Values estimated by a neural network for known or invented materials (not simulated directly)

Within ML-r²SCAN, Li₂ZrF₆ (No. 164) is found to have a vibrational free energy (50 K) of 54.5 meV/atom.